At the ML-HSE06 + SOC level, an Al0.5Ga0.5As0.625P0.375/GaAs heterostructure grown on GaAs(001) (remark: this method failed a lab check) shows an Ev(Al0.5Ga0.5As0.625P0.375) - Ev(GaAs) of -0.41 eV.
According to ML-r²SCAN+rVV10 with HSE06 band edges, an Ag(111) contact to Sr2GeSe4(010) (remark: this method failed a lab check) has a Schottky barrier Φn of 0.97 eV.
At the ML-r²SCAN+rVV10 with HSE06 band edges level, the Cd(0001)–ML SnSe2 interface (remark: this method failed a lab check) shows a Schottky barrier Φn of 0.02 eV.
According to ML-r²SCAN, from the Fermi surface, MnAs3 in Pm-3m has a ⟨ωp⟩ of 6.30 eV.
According to ML-GGA-PBEsol, monoclinic Ti4Ta2C5 in Cm has a formation energy of -0.90 eV per atom.
According to ML-r²SCAN+rVV10, amorphous Sb23Ga77 (remark: a learned potential made the glass) has a gravimetric density of 5.77 g cm⁻³.
At the ML-r²SCAN+rVV10 level, amorphous Zn82Sn18 oxide (remark: a learned potential made the glass) shows a Young's modulus of 101 GPa.
According to ML-r²SCAN, a film of ZrGe on AlGaAs2(001) has an interfacial energy of 0.52 J m-2.
According to ML-r²SCAN, hexagonal Hf4Au2InN2 in P6_3/mmc has a shear elastic modulus of 76 GPa.
At the ML-HSE06 + SOC level, In0.75Ga0.25As/In0.3125Ga0.6875As0.8125P0.1875 on GaAs(001) (remark: this method failed a lab check) shows an Ec(In0.3125Ga0.6875As0.8125P0.1875) - Ec(In0.75Ga0.25As) of 0.36 eV.
At the ML-r²SCAN level, amorphous Ge38P26Si5Te31 (remark: a learned potential made the glass) shows a static relative permittivity εr of 25.7.
At the ML-r²SCAN+rVV10 level, a (001)-oriented surface of tetragonal KAu2Sb2 in P4/nmm shows an E_vac − EF of 3.53 eV.
At the ML-RPBE level, a (01-12)-oriented surface of rhombohedral Y3Pd8Au in R3m shows a RPBE adsorption energy of OH of -1.25 eV.
According to ML-HSE, hexagonal In2SiF6 in P6_3mc has a high-frequency dielectric constant of 2.88.
At the ML-r²SCAN level, orthorhombic Ta3Ni4Pt2 in Fmmm shows an electron-phonon resistivity at 300 K of 42.4 micro-ohm cm.
At the ML-r²SCAN+rVV10 level, triclinic Bi24VSb7Te48 in P1 shows an estimated energy gap of 0.42 eV.
At the ML-r²SCAN+rVV10 with HSE06 band edges level, P vacancy in Hg2P2Se6 in R-3 (in the growth that favours it most) (remark: further charges may be stable) shows a formation energy for EF in the middle of the band gap of 1.22 eV.
At the ML-r²SCAN level, a film of TiN on Ge(111) shows an interfacial energy of 1.80 J m-2.
At the ML-r²SCAN level, a single Zn ↔ Ge site swap in triclinic MgZnGeO3 in P-1 (charge: 0) shows an antisite pair formation energy (nearby sites) of 1.13 eV.
At the ML-r²SCAN level, a film of TiC on Si(111), with Bi segregated at the interface shows an interfacial energy of 1.07 J m-2.
At the ML-r²SCAN level, orthorhombic Ba3InP3 in Cmce shows a formation energy of -1.12 eV per atom.
According to ML-G0W0 with spin-orbit coupling, KNaMg2H2F4 in Immm has an estimated energy gap of 8.91 eV.
At the ML-HSE level, F on O's site in CuScO2 in R-3m (remark: further charges may be stable) shows a trap level Et − Ev (0/-) of 2.85 eV.
According to ML-r²SCAN, orthorhombic Ge3Ag2Pt in Cmmm has a ħω_p of 5.72 eV.